Estimated by a model fitted to DFT

zinc-blende GaAs in F-43m, Be on Ga's site next to Mn on Ga's site | surrogate HSE06 | complex binding energy for Be_Ga (q = -1) + Mn_Ga (q = +1) ⇌ (Be_Ga-Mn_Ga) (q = 0) (positive if bound) 0.26 eV
zinc-blende CdTe in F-43m, Ag on Cd's site next to Hf on Cd's site | surrogate HSE06 | complex binding energy for Ag_Cd (q = -1) + Hf_Cd (q = +2) ⇌ (Ag_Cd-Hf_Cd) (q = +1) (positive if bound) 0.57 eV
C in Fd-3m, Pd on C's site next to Zn on C's site | surrogate HSE06 | complex binding energy for neutral defects (positive if bound) 5.65 eV
diamond cubic Si in #227, iron at an interstitial site adjacent to a strontium substitutional | ML-predicted HSE06 (remark: shallow levels aren't counted) | charge-state transition level (2+/+) referenced to the VBM 0.09 eV
monoclinic ZrO2 in P21/c, Al on Zr's site next to S on O's site | ML-predicted HSE06 (remark: shallow levels aren't counted) | charge-state transition level (7+/5+) referenced to the VBM 0.59 eV
wurtzite ZnO in #186, fluorine at an interstitial site adjacent to a sodium-on-zinc substitution | ML-predicted HSE06 | complex binding energy for neutral defects (positive if bound) 1.42 eV
Mg1 O1 in #225, lutetium-on-magnesium substitution adjacent to a germanium-on-magnesium substitution | surrogate HSE06 (remark: shallow levels aren't counted) | charge-state transition level (3+/+) referenced to the VBM 3.76 eV
c-BN, lutetium-on-boron substitution adjacent to a hafnium-on-boron substitution | ML-estimated HSE06 | complex binding energy for Hf_B (q = +1) + Lu_B (q = 0) ⇌ (Hf_B-Lu_B) (q = +1) (positive if bound) 0.34 eV